orthorhombic AuNa₅O₂Cl₂ (Pbam, No. 55)
functional: ML-r2SCAN+rVV10
estimated band gap with spin-orbit coupling: 2.82 eV

triclinic Ba₆Sn₆Ru₂Rh intermetallic (P1, No. 1)
functional: ML-r2SCAN
estimated band gap with spin-orbit coupling: 0.00 eV

cubic CaAsB₁₂ (Fm3̄m, No. 225)
functional: ML-r2SCAN
estimated band gap with spin-orbit coupling: 0.49 eV

orthorhombic Ca(HF₂)₂ (calcium hydrogen difluoride) (Fddd, No. 70)
functional: ML-r2SCAN
estimated band gap with spin-orbit coupling: 8.00 eV

monoclinic W₄H₉N₅La₂O₁₅ (Cc, No. 9)
functional: ML-HSE06
estimated band gap with spin-orbit coupling: 3.76 eV

Li8GdO6 (R-3)
functional: ML-HSE06
estimated band gap with spin-orbit coupling: 0.84 eV

cubic thallium manganese iodide Tl₂MnI₆ (Fm3̄m, No. 225)
functional: ML-HSE06
estimated band gap with spin-orbit coupling: 0.26 eV

monoclinic Ga₂BiBO₆ (C2/c, No. 15)
functional: ML-HSE06
estimated band gap with spin-orbit coupling: 3.92 eV

triclinic CdLa₂SrCs₂Te₂O₁₂ (P1, No. 1)
functional: ML-HSE06
estimated band gap with spin-orbit coupling: 4.21 eV

Rb2RaTa2O7 (I4/mmm)
functional: ML-HSE06
estimated band gap with spin-orbit coupling: 3.54 eV

triclinic barium copper iridium oxide Ba₄CuIr₂O₉ (P1, No. 1)
functional: ML-r2SCAN
estimated band gap with spin-orbit coupling: 0.23 eV

Cs4CrPaO6 (C2)
functional: ML-r2SCAN+U
estimated band gap with spin-orbit coupling: 2.41 eV

trigonal Y₂Au₆La intermetallic (P3̄m1, No. 164)
functional: ML-r2SCAN
estimated band gap with spin-orbit coupling: 0.00 eV

Sc3Ir4W (P4/mmm)
functional: ML-r2SCAN
estimated band gap with spin-orbit coupling: 0.00 eV

Na3Sc3SeS8 (R-3m)
functional: ML-r2SCAN
estimated band gap with spin-orbit coupling: 1.76 eV

rhombohedral CaHfC₂O₆ (R3̄, No. 148)
functional: ML-HSE06
estimated band gap with spin-orbit coupling: 6.17 eV

LaScCuPdPt2 (I-4)
functional: ML-r2SCAN
estimated band gap with spin-orbit coupling: 0.00 eV

tetragonal Au₁₂Rh₉Pt₂Zn₃Sr₄ (I4̄m2, No. 119)
functional: ML-r2SCAN
estimated band gap with spin-orbit coupling: 0.00 eV

triclinic La₂MoO₁₀Te₂ (P1, No. 1)
functional: ML-HSE06
estimated band gap with spin-orbit coupling: 4.22 eV

orthorhombic neodymium scandium telluride Nd₃ScTe₆ (Cmc2₁, No. 36)
functional: ML-r2SCAN+rVV10
remark: 4f levels left out
estimated band gap with spin-orbit coupling: 0.98 eV

rhombohedral Sc₆Th₂K₈Te₂S₁₉ (R3̄m, No. 166)
functional: ML-r2SCAN+rVV10
estimated band gap with spin-orbit coupling: 0.86 eV

orthorhombic Mg₅Pt₆Ga intermetallic (Immm, No. 71)
functional: ML-r2SCAN
estimated band gap with spin-orbit coupling: 0.00 eV

BaPd6Si2 (P4/mmm)
functional: ML-r2SCAN
estimated band gap with spin-orbit coupling: 0.01 eV

orthorhombic palladium cobalt selenide PdCoSe (Ama2, No. 40)
functional: ML-r2SCAN
estimated band gap with spin-orbit coupling: 0.00 eV